Estimates for ideal, clean interfaces

## ThN (100) on SiS$_2$ (110)
ML-r²SCAN+rVV10 results
remark: this method failed a lab check: work of separation
work of separation W$_{sep}$: 0.64 J/m²

## Nb$_3$Se$_4$ (10-10) on ZnSe (110)
ML-r²SCAN+rVV10 results
remark: this method failed a lab check: work of separation
work of separation W$_{sep}$: 0.8 J/m²